Surrogate-model predictions for materials that may not exist (not simulated directly).

When CsYGeSe3 (space group P21/m) is calculated with ML-r²SCAN+rVV10 shifted to the HSE06 gap, the static index of refraction (electronic only) is 2.55.
We ran ML-r²SCAN+rVV10 on BiMgO$_{2}$Br (space group No. 99) (evaluated at temperature T = 300 K) and found that its percent 4-phonon contribution to τ⁻¹ of heat-carrying phonons is 11.5.
We ran ML-r²SCAN and PBEsol+U on AlMoO$_{4}$ (space group No. 14) and found that its sum of infrared (IR) band intensities is 8984 km/mol.
When Ac$_{3}$ScP$_{2}$N$_{6}$ (space group No. 164) is calculated with ML-DFT-HSE06, the bandgap calculated with spin–orbit coupling (SOC) is 1.59 eV.